Surrogate-model predictions for materials that may not exist

Q: What does ML-r2SCAN give for Zn4Ni2Ca3 [#12]?
A: The rms Fermi velocity is 4.99 ×10⁵ m/s.